Rough figures, taken from calculations and perturbed at random.

The approximate r²SCAN value of the energy of the highest saddle point for an impurity jump for V_Si-mediated Ge_Si diffusion in fluorite-type cobalt disilicide is 1.24 eV.
Density functional theory with approximate r2SCAN+rVV10 with HSE06 band edges puts the conduction-band offset (PtSeS minus ZrNI) for the 2D heterostructure PtSeS/ZrNI at -0.1 eV.
Turning to a substitutional N impurity at the O site paired with a substitutional Ti impurity at the Zr site (N_O–Ti_Zr) in monoclinic zirconia, the approximate r²SCAN lowest energy found relative to the nearest-neighbour configuration for defects 4.4 Å apart in charge state -1 amounts to -0.05 eV.
For substitutional Sb on Si site 1 (2 Pt and 2 Si neighbors) in layer 1 of the a-Pt₀.₅₀Si₀.₅₀/Si interface (sample 2), the segregation energy relative to the bulk at the approximate r2SCAN (Ansatz, on VASP's structure, k points: 4, spin orbit: False) level of theory is -0.64 eV.
For V_O-mediated N_O diffusion in rutile tin dioxide (charge state +1), the approximate r²SCAN three-dimensional diffusion barrier (upper limit) is 2.39 eV.
With approximate HSE06, the ΔE (substituting for Si in Si atomic layer 3, relative to the main interface site) for Sb substituting for Ge or Si at the Ge/Si(001) heterointerface (incorporated dose: 1.69x10^14 at/cm2) is about 0.00 eV.
The predicted ΔE_seg per defect for the Ru (101̄1) GB with interstitial O (site 1, 2× supercell), using approximate r2SCAN (VASP, on a learned potential's structure, cutoff ev: 450, mesh ang: 32, semicore: True), is about -0.7 eV.
Density functional theory with approximate r2SCAN with HSE06 band edges puts the φ_Bp for the Os₃Pd/amorphous ZrO₂ interface (remark: a learned potential made the glass; doubtful) at 3.66 eV.
For monoclinic As₂Te₃(100)/tetragonal PbTiO₃(100), approximate r2SCAN+rVV10 gives the ideal work of separation as 0.36 J/m^2.
The approximate HSE06 functional places the metastable E(+/0) - E_VBM for F on O's site next to interstitial O in hexagonal La2O3 (P-3m1) (remark: the host may rearrange around F_O–O_i(+1); the host may rearrange around F_O–O_i(0)) at 3.0 eV.
With exchange and correlation described by approximate r2SCAN+rVV10 with HSE06 band edges, the valence-band offset (WTeS minus BN) for the 2D heterostructure BN/WTeS (remark: this method failed a lab check: barrier for holes) is 0.41 eV.
In approximate r2SCAN+rVV10 with HSE06 band edges, the valence-band offset (HfNCl minus GaSe) associated with GaSe on HfNCl (remark: this method failed a lab check: barrier for holes) is about -1.2 eV.
[approximate HSE06] The complex binding energy for Fermi energy at mid-gap (isolated defects minus complex) for a substitutional F impurity at the O site paired with a substitutional Y impurity at the Zr site (F_O–Y_Zr) in HZO (Pc, #7, long-range-ordered alloy) is about 0.34 eV.
The entry for a SrVO₃/GaN(101̄0) Schottky junction (remark: this method failed its lab check) records the approximate r2SCAN with HSE06 band edges φ_Bp as about 1.67 eV.
For a cubic GaP(110)/SiC(110) (F4̄3m) heterostructure, the conduction-band offset (GaP minus SiC) at the approximate r2SCAN+rVV10 with HSE06 band edges level of theory is about 0.57 eV.
What does approximate r2SCAN with HSE06 band edges give for the φ_Bn of a ScSn₂/AlGaAs₂(001) Schottky junction (remark: this method failed its lab check)? 0.12 eV.
When WSeTe on MoSSe is treated with approximate r2SCAN+rVV10 with HSE06 band edges, the conduction-band offset (WSeTe minus MoSSe) is about 0.0 eV.
At the approximate HSE06 level, the segregation energy from bulk Si for Al substituting for Ge or Si at the Ge/Si(001) heterointerface (incorporated dose: 1.69x10^14 at/cm2) is about -0.68 eV.
